Output of a DFT surrogate for materials that may not exist (not calculations):

1. R-3m B(10-11) on Pnma MgB4(001), fit 3: ML-r2SCAN+rVV10 (remark: this method failed a lab check) work of separation 3.71 J/m²